{"compound": "orthorhombic lead monoxide", "space_group": "Pbcm, #57", "system": "point defect Pd_Pb", "method": "ML-r²SCAN+rVV10 with HSE06 band edges", "remark": "further charges may be stable", "E_CBM - E(0/-) [eV]": 1.0}
{"compound": "BeSiO3", "space_group": "Fmmm", "method": "ML-hybrid DFT (HSE06)", "predicted smallest direct band-gap energy E_g,dir [eV]": 7.4}